# Learned estimates of DFT results (not calculations)

P-3m1 BaMg2Bi2(0001)/P63/mmc MoSe2(0001) junction | ML-r2SCAN+rVV10 (remark: this method failed a lab check) | work of separation: 0.39 J/m²
Fm-3m NdSe(100)/P63mc AlP(11-20) junction | ML-r2SCAN+rVV10 (remark: this method failed a lab check) | work of separation: 1.01 J/m²
F-43m SiC(110)/Im-3m W(110) junction, lattice match 3 | ML-r2SCAN+rVV10 (remark: this method failed a lab check) | work of separation: 4.71 J/m²
Im-3m W(110)/Fm-3m Cs2GeF6(110) junction, lattice match 2 | ML-r2SCAN+rVV10 (remark: this method failed a lab check) | work of separation: 0.50 J/m²
C2/c SrGeO3(10-1)/P21/c TaON(100) junction | ML-r2SCAN+rVV10 (remark: this method failed a lab check) | work of separation: 1.11 J/m²
P213 CoSi(100) on Fd-3m YRh2(111) | ML-r2SCAN+rVV10 (remark: this method failed a lab check) | work of separation: 3.65 J/m²
P63/mmc Ta2AlC(0001) on P63/mmc Nb2GaC(0001), fit 2 | ML-r2SCAN+rVV10 (remark: this method failed a lab check) | work of separation: 5.87 J/m²
P-4m2 AlGaAs2(112) [zincblende (110)] on I-42d ZnGeAs2(101) | ML-r2SCAN+rVV10 (remark: this method failed a lab check) | work of separation: 0.79 J/m²
Im-3m Ta(110)/C2/c Y2SiO5(10-1) junction | ML-r2SCAN+rVV10 (remark: this method failed a lab check) | work of separation: 1.60 J/m²
Pnma LaInO3(110)/Cmce KO(111) junction | ML-r2SCAN+rVV10 (remark: this method failed a lab check) | work of separation: 0.79 J/m²
P21212 Pd7Se4(010)/Fm-3m CaTe(100) junction | ML-r2SCAN+rVV10 (remark: this method failed a lab check) | work of separation: 1.19 J/m²
R-3 Te4O9(0001)/P4/nmm NaMgAs(001) junction | ML-r2SCAN+rVV10 (remark: this method failed a lab check) | work of separation: 0.55 J/m²
Fm-3m NbC(100) on F-43m BAs(110) | ML-r2SCAN+rVV10 (remark: this method failed a lab check) | work of separation: 1.15 J/m²
Fm-3m NaF(100)/Pnma Cd2GeAs4(100) junction | ML-r2SCAN+rVV10 (remark: this method failed a lab check) | work of separation: 0.22 J/m²
Pnma Sr3SiO(010)/R-3m NaRhO2(10-14) junction | ML-r2SCAN+rVV10 (remark: this method failed a lab check) | work of separation: 1.46 J/m²
Fd-3m Si(110)/I4/mcm Cr5B3(112) junction | ML-r2SCAN+rVV10 (remark: this method failed a lab check) | work of separation: 4.24 J/m²
P-3m1 La2O3(0001)/Ibam Ba2ZnBi2(011) junction, lattice match 2 | ML-r2SCAN+rVV10 (remark: this method failed a lab check) | work of separation: 0.60 J/m²
F-43m AlSb(110)/Fd-3m C(100) junction, lattice match 2 | ML-r2SCAN+rVV10 (remark: this method failed a lab check) | work of separation: 2.62 J/m²
Fm-3m HfO2(111)/I4/mcm RbN3(001) junction | ML-r2SCAN+rVV10 (remark: this method failed a lab check) | work of separation: 0.68 J/m²
I-42d MgGeAs2(100)/Fm-3m CsH(100) junction | ML-r2SCAN+rVV10 (remark: this method failed a lab check) | work of separation: 0.61 J/m²
P63/mmc TaS2(0001)/Pm-3m LuMg(110) junction | ML-r2SCAN+rVV10 (remark: this method failed a lab check) | work of separation: 2.81 J/m²
I41md NbAs(001)/I4/m Ti4O5(100) junction | ML-r2SCAN+rVV10 (remark: this method failed a lab check) | work of separation: 3.11 J/m²
P6222 NbGe2(10-10)/Cmcm TlI(010) junction | ML-r2SCAN+rVV10 (remark: this method failed a lab check) | work of separation: 0.85 J/m²
R-3m CdCN2(01-12)/Pm-3m TbHg(100) junction | ML-r2SCAN+rVV10 (remark: this method failed a lab check) | work of separation: 2.54 J/m²
R-3m Sb(0001)/R-3c AlF3(01-12) junction | ML-r2SCAN+rVV10 (remark: this method failed a lab check) | work of separation: 0.18 J/m²
Fm-3m Ir(111)/C2/m TaAs2(20-1) junction | ML-r2SCAN+rVV10 (remark: this method failed a lab check) | work of separation: 3.35 J/m²
P4/nmm PbBrF(001) on Fm-3m Rb2O(110) | ML-r2SCAN+rVV10 (remark: this method failed a lab check) | work of separation: 0.39 J/m²
Fm-3m SrCl2(111)/F-43m NdPdBi(110) junction | ML-r2SCAN+rVV10 (remark: this method failed a lab check) | work of separation: 0.55 J/m²
R-3m CaGa2As2(10-14)/I-43m Li3NbO4(100) junction | ML-r2SCAN+rVV10 (remark: this method failed a lab check) | work of separation: 0.66 J/m²
R-3c LaAlO3(10-14) on Fm-3m BaS(100) | ML-r2SCAN+rVV10 (remark: this method failed a lab check) | work of separation: 0.67 J/m²
Pnma MoO3(100)/Fddd Ag2SO4(011) junction | ML-r2SCAN+rVV10 (remark: this method failed a lab check) | work of separation: 0.37 J/m²
Fddd RuAl2(111)/Fm-3m LuS(100) junction | ML-r2SCAN+rVV10 (remark: this method failed a lab check) | work of separation: 1.78 J/m²